formula & theory & unrelaxed work of separation [J/m²] \\
\hline
ML GaSe on an Au (100) electrode & ML-r²SCAN+rVV10 & 0.55 \\
ML arsenene on a NbC (100) electrode & ML-r²SCAN+rVV10 & 0.82 \\
ML BiOBr on a NbC (100) electrode & ML-r²SCAN+rVV10 & 0.45 \\
ML PtS$_2$ on a ZrSiTe electrode & ML-r²SCAN+rVV10 & 0.27 \\